Learned estimates of DFT results for real and hypothetical materials (not simulated directly):

ML-r2SCAN+rVV10 with HSE06 band edges gives LaN(100) (Fm-3m) on top of GeTe(110) (Fm-3m) a band offset VBM(LaN) − VBM(GeTe) of -0.96 eV.